{"formula": "Lu₈Bi₄Se₂S₁₅O", "sg": "C2/c", "xc": "ML-r2SCAN meta-GGA", "electronic part of the relative permittivity (εel)": 7.95}